Estimated by a model fitted to DFT

When the C_i defect with one Al atom in place of a host Si atom as its nearest neighbour in α-quartz SiO2 is calculated with ML-predicted HSE06 (remark: shallow levels aren't counted), the +1/0 transition level relative to the CBM (downward) is 4.29 eV. We ran estimated HSE06 on substitutional Na on the Hf sublattice beside Al at a Hf site in polar orthorhombic HfO2 (remark: shallow levels aren't counted) and found that its E_C − ε(-1/-2) is 4.74 eV. We ran ML-estimated HSE06 on a nearest-neighbor pair of an extra, interstitial Ni atom and the Al vacancy in wurtzite AlN (remark: shallow levels aren't counted) and found that its transition level below conduction band (-2/-3) is 0.99 eV. We ran ML-HSE06 on a P_O substitution beside P on the Ga site in β-Ga2O3 (remark: shallow levels aren't counted) and found that its distance of the +3/+1 level below the conduction band is 2.52 eV. When Li on Be's site next to N on O's site in wurtzite BeO is calculated with surrogate HSE06 (remark: shallow levels aren't counted), the charge transition level (+1/0) below the conduction band minimum is 8.13 eV. When interstitial C next to interstitial Cu in wurtzite GaN is calculated with ML-predicted HSE06 (remark: shallow levels aren't counted), the distance of the 0/-1 level below the conduction band is 0.13 eV. When substitutional As on the In site directly beside a single F atom replacing P in zinc-blende InP is calculated with ML-estimated HSE06 (remark: shallow levels aren't counted), the transition level below conduction band (+1/0) is 0.34 eV. We ran ML-predicted HSE06 on Au on C's site next to Ti on Si's site in 4H-SiC (remark: shallow levels aren't counted) and found that its CBM-referenced depth of ε(+1/0) is 2.31 eV.